These calculated values have been blurred a little, so none is exact

* monoclinic HfO2 [P21/c], fluorine interstitial beside a N_O substitution: approximate HSE06 (remark: N_O–F_i can rearrange into a lower defect; F_i can rearrange into a lower defect) binding energy at E_F = the conduction band's bottom 0.14 eV
* hexagonal GaN, carbon at a gallium site next to a hydrogen interstitial: approximate HSE06 thermodynamic charge transition level (+2/0) from the valence band 2.37 eV